{"compound": "CaZn3S4", "space_group": "Pm", "method": "ML-r2SCAN", "max. e31,f (clamped film) [C/m2]": 0.51}
{"compound": "CoAg₂AsS₄", "space_group": "I-42m", "method": "ML-r2SCAN and PBEsol+U", "max. e31,f (clamped film) [C/m2]": 0.239}
{"compound": "Y₁₅LaO₂₄", "space_group": "C2", "method": "ML-r2SCAN", "max. e31,f (clamped film) [C/m2]": 0.041}
{"compound": "LaZnO3", "space_group": "Ama2", "method": "ML-r2SCAN", "max. e31,f (clamped film) [C/m2]": 0.68}
{"compound": "CoZn₂Sr₂O₅", "space_group": "P3m1", "method": "ML-r2SCAN", "max. e31,f (clamped film) [C/m2]": 1.08}
{"compound": "Hf₃Ca₅F₂₂", "space_group": "P2₁2₁2", "method": "ML-r2SCAN", "max. e31,f (clamped film) [C/m2]": 0.125}
{"compound": "CdKCs₄SbTe₂", "space_group": "C222₁", "method": "ML-r2SCAN+rVV10 and r2SCAN", "max. e31,f (clamped film) [C/m2]": 0.107}
{"compound": "Na3Sr3Mg2InP8", "space_group": "P63mc", "method": "ML-r2SCAN", "max. e31,f (clamped film) [C/m2]": 0.161}
{"compound": "BeSiAsP", "space_group": "I212121", "method": "ML-r2SCAN", "max. e31,f (clamped film) [C/m2]": 0.189}
{"compound": "Ga₁₃Gd₃O₂₄", "space_group": "P1", "method": "ML-r2SCAN and HSE06", "max. e31,f (clamped film) [C/m2]": 0.78}
{"compound": "As2SeO7", "space_group": "Pmn21", "method": "ML-r2SCAN+rVV10 and r2SCAN", "max. e31,f (clamped film) [C/m2]": 0.38}
{"compound": "Zn5SeTe4", "space_group": "P3m1", "method": "ML-r2SCAN", "max. e31,f (clamped film) [C/m2]": 0.070}
{"compound": "Ga₂MgTeSe₃", "space_group": "P1", "method": "ML-r2SCAN+rVV10 and r2SCAN", "max. e31,f (clamped film) [C/m2]": 0.185}
{"compound": "Hf₄Mo₄O₁₁", "space_group": "I222", "method": "ML-r2SCAN", "max. e31,f (clamped film) [C/m2]": 0.43}
{"compound": "Zn₆BeMgS₈", "space_group": "Cc", "method": "ML-r2SCAN", "max. e31,f (clamped film) [C/m2]": 0.102}
{"compound": "Ni₂VO₇As", "space_group": "Cm", "method": "ML-r2SCAN+U and HSE06", "max. e31,f (clamped film) [C/m2]": 0.79}
{"compound": "Be₂MgS₃", "space_group": "Cmc2₁", "method": "ML-r2SCAN", "max. e31,f (clamped film) [C/m2]": 0.224}
{"compound": "Sn₂Mg₂Sb₃P", "space_group": "C2", "method": "ML-r2SCAN", "max. e31,f (clamped film) [C/m2]": 0.104}
{"compound": "Ge4Te3S", "space_group": "R3m", "method": "ML-r2SCAN+rVV10 and r2SCAN", "max. e31,f (clamped film) [C/m2]": 3.8}
{"compound": "LiAgIn2S4", "space_group": "I-4", "method": "ML-r2SCAN+rVV10 and r2SCAN", "max. e31,f (clamped film) [C/m2]": 0.316}
{"compound": "NaDyTe₂", "space_group": "P-42₁m", "method": "ML-r2SCAN+rVV10 and r2SCAN", "max. e31,f (clamped film) [C/m2]": 0.205}
{"compound": "LaNbSO3", "space_group": "I41md", "method": "ML-r2SCAN", "max. e31,f (clamped film) [C/m2]": 1.14}
{"compound": "ZnCaSe₂", "space_group": "P3m1", "method": "ML-r2SCAN+rVV10 and r2SCAN", "max. e31,f (clamped film) [C/m2]": 0.52}
{"compound": "Ra₂CoO₃", "space_group": "Imm2", "method": "ML-r2SCAN", "max. e31,f (clamped film) [C/m2]": 0.81}